| crystal | theory | remark | φ_Bn [eV] |
|---|---|---|---|
| Ca5Au3 on Ge(110) | ML-r²SCAN with HSE06 band edges | this method failed a lab check | 0.6 |
| AlN (0001) with a MoP overlayer | ML-r²SCAN with HSE06 band edges | this method failed a lab check | 2.2 |
| Si (110) with an Au3Zn overlayer | ML-r²SCAN with HSE06 band edges | this method failed a lab check | 0.7 |
| PtCoO2 on ZnO(0001) | ML-r²SCAN with HSE06 band edges | this method failed a lab check | 1.4 |
| 3C-SiC (110) with a Sc3RuC4 overlayer | ML-r²SCAN with HSE06 band edges | this method failed a lab check | 0.5 |
| Ge (001) with a V2Ga5 overlayer | ML-r²SCAN with HSE06 band edges | this method failed a lab check | 0.6 |
| NbGe2 on AlN(000-1) | ML-r²SCAN with HSE06 band edges | this method failed a lab check | 2.6 |
| AlN (0001) with a NbPtSi overlayer | ML-r²SCAN with HSE06 band edges | this method failed a lab check | 2.9 |
| LaRu2 on β-Ga2O3(010) | ML-r²SCAN with HSE06 band edges | this method failed a lab check | 0.2 |
| Ge (001) with a ZrBi overlayer | ML-r²SCAN with HSE06 band edges | this method failed a lab check | 0.4 |
| CdSe (000-1) with a TiSi overlayer | ML-r²SCAN with HSE06 band edges | this method failed a lab check | 0.1 |
| AlGaAs2 (001) with a LuSi overlayer | ML-r²SCAN with HSE06 band edges | this method failed a lab check | 0.6 |
| diamond (001) with a TaRu overlayer | ML-r²SCAN with HSE06 band edges | this method failed a lab check | 4.2 |
| Si (001) with a WC overlayer, with segregated Ga | ML-r²SCAN with HSE06 band edges | this method failed a lab check | 0.5 |
| 4H-SiC (0001) with an Y5Sn3 overlayer | ML-r²SCAN with HSE06 band edges | this method failed a lab check | 1.1 |
| Si (001) with a LaPb3 overlayer | ML-r²SCAN with HSE06 band edges | this method failed a lab check | 0.2 |
| H-terminated diamond (001) with a Ta2Co overlayer | ML-r²SCAN with HSE06 band edges | this method failed a lab check | 4.4 |
| InGaAs2 (001) with a PdCu overlayer | ML-r²SCAN with HSE06 band edges | this method failed a lab check | 0.0 |
| AlGaAs2 (001) with a Fe3Si overlayer | ML-r²SCAN with HSE06 band edges | this method failed a lab check | 0.9 |
| W5Si3 on Si(001) | ML-r²SCAN with HSE06 band edges | this method failed a lab check | 0.6 |
| SiGe (110) with a LaIr2 overlayer | ML-r²SCAN with HSE06 band edges | this method failed a lab check | 0.7 |
| GaN (000-1) with a W5Si3 overlayer | ML-r²SCAN with HSE06 band edges | this method failed a lab check | 0.3 |
| Si (110) with a VNi2 overlayer, with segregated Y | ML-r²SCAN with HSE06 band edges | this method failed a lab check | 0.4 |
| β-Ga2O3 (100) with a MgCu2 overlayer | ML-r²SCAN with HSE06 band edges | this method failed a lab check | 0.2 |